# Surrogate-model predictions for real and hypothetical materials (not first-principles results)

When a film of thallium (0001) on magnesium gallate (001) (spinel structure) is calculated with ML-r2SCAN+rVV10 (remark: this method failed a lab check), the work of separation is 0.5 J/m².